{"formula": "amorphous Y46Si43La11 oxide", "xc": "ML-DFT (r2SCAN)", "remark": "a learned potential made the glass", "estimated gap with tail states [eV]": 4.54}